Estimates, from a fitted model

# ML-estimated lattice constant c [Å]; ML-estimated volume per atom [Å³]
SrV$_{2}$ (P6$_{3}$/mmc, No. 194), 8.07, 22
Sr$_{2}$NiRh$_{3}$F (I4/mmm, No. 139), 12.22, 18.3
R-3 Rb2Pb(LiS)6, 15.20, 21
CeCoSbO (P4/nmm, No. 129), 9.44, 18.7
FeSe$_{0.1}$S$_{0.9}$ (P4/nmm, No. 129), 6.46, 16.8
Li$_{0.34}$Ag$_{0.66}$GaSe$_{2}$ (I$\bar{4}$2d, No. 122), 11.90, 24
CeO$_{0.73}$F$_{0.27}$BiSe$_{2}$ (P4/nmm, No. 129), 15.78, 24
KAs$_{4}$F$_{13}$ (I$\bar{4}$, No. 82), 8.26, 16.0
Al$_{1.83}$Ga$_{0.17}$O$_{3}$ (R$\bar{3}$c, No. 167), 15.91, 8.6
CrI$_{3}$O$_{9}$ (R$\bar{3}$, No. 148), 10.70, 14.4